This document contains no calculations or measurements, only machine-learned estimates of what each named method would give. Some random noise has been added.

The entry for the ruthenium (0001)/hafnium oxide (-111) (baddeleyite structure) interface after the addition of oxygen at 9.2 atoms per nm² (remark: this method failed a lab check: a work of adhesion's change between two substrates) records the ML-estimated r2SCAN+rVV10 relaxed work of separation as about 1.20 J/m².
For the rhodium (001)/alumina (0001) (corundum structure) stack with 3.1e14 atoms/cm² of hydrogen between the layers (remark: this method failed a lab check: a work of adhesion's change between two substrates), the interfacial work of separation expected from ML-estimated r2SCAN+rVV10 is 1.50 J/m².
What does ML-estimated HSE06 give for the incremental binding energy (separate cluster and interstitial minus the combined complex, all neutral) of the complex formed when a single fluorine interstitial joins a vacant site bordered by four Mg in substitutional positions in diamond-cubic Ge (Fd-3m)? 4.8 eV.
ML-estimated r2SCAN | boron on the Si sublattice at the Nb$_{0.9}$Ti$_{0.1}$O$_{2.45}$/SiGe (001) interface (remark: an idealized interface; a learned potential made the glass) | interfacial segregation energy | -0.3 eV
